formula, space group, functional, static dielectric constant
GdAgOSe, P4/nmm, ML-DFT (r2SCAN), 22.6
NiMn2TeO6, R3, ML-r2SCAN+U and HSE06, 12.8
α-LiSiON, -, ML-DFT (r2SCAN), 7.0
zinc germanate, Pbca, ML-DFT (r2SCAN), 9.4
Cs2PdH2, I4/mmm, ML-r2SCAN and r2SCAN+rVV10, 9.2
Li2Hf3Pt2AuIn3, I-4m2, ML-HSEsol, 22.6
ordered In0.5Ga0.5S, P63mc, ML-r2SCAN and r2SCAN+rVV10, 8.8
Fr8Rb2ZnSe2Cl8, P-1, ML-r2SCAN and r2SCAN+rVV10, 6.6
V5Sb(PO4)6, Pmmn, ML-r2SCAN+U and HSE06, 9.9
Ba2Li(PO4)2, C2/m, ML-r2SCAN and HSE06, 7.4
BaCu3O4, Cmmm, ML-r2SCAN+U and HSE06, 10.3
ZnBe2S3, Cc, ML-DFT (r2SCAN), 7.9
KBaPdTaO6, R3m, ML-DFT (r2SCAN), 34.9
Ba2Ca2SbAsS, I4mm, ML-r2SCAN and r2SCAN+rVV10, 23.4
Ag3RhO3, R-3c, ML-DFT (r2SCAN), 15.2
ZnBeO2, Pmn21, ML-r2SCAN and r2SCAN+rVV10, 8.4
Na6BaSn2O6, R-3, ML-r2SCAN+rVV10, 9.8
Dy(NO3)(OH)2, P21, ML-r2SCAN+rVV10 and HSE06, 7.8
Sr3ZrSn2O9, P21/c, ML-DFT (r2SCAN), 21.0
K4(SeS)(CO3), P3m1, ML-DFT (r2SCAN), 5.65
BaHfIn2Se6, Imm2, ML-hybrid DFT (HSE06), 17.0
Mg10Zn5Re6N24, C2/c, ML-DFT (r2SCAN), 10.8
RbEu23Mn3TaO32, Fmm2, ML-r2SCAN0, 16.5
La2FeAlO6, R32, ML-DFT (r2SCAN), 34.6